Approximate values: calculated results with some random noise added.

We report the approximate HSE06 pairing energy (EF = Ev + Eg/2, energy released on pairing) for Hf on Si's site next to a vacancy of Si in β-Si3N4 (P63/m) (remark: Hf_Si–v_Si(-4) may not be converged; Hf_Si–v_Si can rearrange into a lower defect; v_Si can rearrange into a lower defect) as 1.86 eV.
Checked the approximate PBE0 pairing energy (Ag_Zn (q = -1) + Sn_Zn (q = +2) → (Ag_Zn–Sn_Zn) (q = +1), energy released on pairing) for an Ag–Sn defect pair (AgZn–SnZn) in wurtzite ZnO and got 0.81 eV.
Within approximate HSE06, the pairing energy (Ge_Al (q = +1) + Va_Al (q = -1) → (Ge_Al–Va_Al) (q = 0), energy released on pairing) for Ge on Al's site next to a vacancy of Al in wurtzite AlN (P63mc) (remark: v_Al can rearrange into a lower defect) comes to 0.80 eV.
Approximate HSE06 puts the pairing energy (p-type limit, EF = Ev, energy released on pairing) for C on S's site next to N on S's site in 2H-WS2 (P63/mmc) at about 0.20 eV.
The pairing energy (F_O (q = +1) + Fe_Ga (q = 0) → (F_O–Fe_Ga) (q = +1), energy released on pairing) for F on O's site next to Fe on Ga's site in β-Ga2O3 (C2/m), according to approximate r2SCAN, is -0.01 eV.
Within the approximate HSE06 approximation, the pairing energy (EF = Ev + Eg/2, energy released on pairing) for an Al–Hf defect pair (AlGa–HfGa) in β-Ga2O3 takes the value about 0.18 eV.
The value we adopt for the approximate PBE0 pairing energy (C_O (q = -1) + La_Hf (q = -1) → (C_O–La_Hf) (q = -2), energy released on pairing) of a C–La defect pair (CO–LaHf) in HfO2 (Pca2_1, #29) is about 0.01 eV.
Density functional theory with approximate HSE06 puts the pairing energy (n-type limit, EF = Ec, energy released on pairing) for a Ge–Nb defect pair (GeZr–NbZr) in monoclinic ZrO2 (P2_1/c, #14) at about -0.32 eV.
For the As–vacancy pair (E center) (AsGe–VGe) in Ge-I, the pairing energy (As_Ge (q = +1) + Va_Ge (q = -2) → (As_Ge–Va_Ge) (q = -1), energy released on pairing) at the approximate r2SCAN level of theory is 1.28 eV.
[approximate PBE0] The pairing energy (C_O (q = +4) + F_O (q = +1) → (C_O–F_O) (q = +5), energy released on pairing) for C on O's site next to F on O's site in bixbyite In2O3 (Ia-3) (remark: the host may rearrange around C_O–F_O(+5); C_O–F_O(+5) may not be converged; the host may rearrange around C_O(+4)) is -1.2 eV.
